## monoclinic NbSb₂(20-1) deposited on olivine-type BeAl₂O₄(100), coincidence cell 3
ML-r2SCAN+rVV10 with HSE06 band edges results
remark: this method failed a lab check
electron barrier: 5.26 eV